## C13H17N7O (space group P-1), (121) slab
an ML model of the study of adsorption in HSE06 (starting from r2SCAN+rVV10's structures) results
adsorption energy of CO by HSE06: 0.01 eV

## NpTi2Sn3W2 (space group C2/m), (001) slab
ML-r²SCAN results
adsorption energy of H by r2SCAN: -0.68 eV

## Sr3MgNi8As8 (space group I-42m), (110) surface
ML-r²SCAN results
adsorption energy of OH by r2SCAN: -1.10 eV

## CaCr4N4 (space group I4/m), (100) slab
an ML model of the study of adsorption in HSE06+D4 (starting from r2SCAN's structures) results
adsorption energy of H by HSE06+D4: -0.76 eV